Output of a DFT surrogate for real and hypothetical materials

SrMoO3(110) (cubic perovskite structure) with a TiAl(101) overlayer / ML-r2SCAN+rVV10 (remark: this method failed a lab check) / separation work: 2.72 J m-2
KNbO3/La0.5Y0.5Al0.25Lu0.75O3 heterojunction, coherently strained to (001)-oriented BiLuO3 / an ML model of a dielectric-dependent hybrid + spin-orbit coupling (remark: this method failed a lab check) / CBO (La0.5Y0.5Al0.25Lu0.75O3 − KNbO3): 3.66 eV
BaAgI3 (space group C2/m, monoclinic) / ML-r2SCAN+rVV10 / effective hole mass: 1.52 m0
(001) Sr3Mn2PuO9 surface (space group C2/m, monoclinic) / ML-DFT-r2SCAN / E_vac − E_VBM: 3.95 eV
monolayer SnSe on Ti3C2Cl2 / ML-r2SCAN+rVV10 with HSE06 band edges (remark: this method failed a lab check) / n-SBH: 1.31 eV
(001) Sc3As2S surface (space group Immm, orthorhombic) / ML-r2SCAN+rVV10 / workfunction: 3.33 eV
C2H7N5O4 (space group P21/c, monoclinic) / ML-r2SCAN+rVV10 / direction-averaged phonon thermal conductivity of the isotopically pure crystal at room temperature from the Boltzmann transport equation with r2SCAN: 1.82 W/m·K
PdSb/AlP(001) / ML-DFT-r2SCAN / specific interfacial energy: 0.87 J m-2
ZnIn2O2F4 (space group P42/mnm), In vacancy, in the growth that favours it most / ML-r2SCAN with HSE06 band edges (remark: further charges may be stable) / defect formation energy with EF halfway between the VBM and CBM: 5.95 eV
Y2SnBi (space group Cmcm, orthorhombic) / ML-r2SCAN+rVV10 / ħω_p: 2.47 eV
amorphous Si44Ti26Co18Na12 oxide / ML-r2SCAN+rVV10 (remark: a learned potential made the glass) / formation energy E_f: -2.85 eV atom⁻¹
RbSi9H14 (space group P-1, triclinic) / ML-DFT-r2SCAN / modulus of rigidity: 5.9 GPa
amorphous Ga0.5Hf0.5O1.5P0.17 on GaN / ML-r2SCAN with hybrid band edges (remark: a learned potential made the glass; this method failed a lab check) / electron injection barrier: 1.65 eV
amorphous Al0.9Mg0.1O1.45/1L MoSe2 / ML-r2SCAN with hybrid band edges (remark: a learned potential made the glass; this method failed a lab check) / electron injection barrier: 1.88 eV
silicon tantalum yttrium oxide glass (Si0.5Ta0.36Y0.14O2.11) / an ML model of a learned potential / volumetric mass density: 4.47 g/cm^3
Be2Si5O12 (space group C2, monoclinic) / ML-r2SCANh / E_f: -3.02 eV atom⁻¹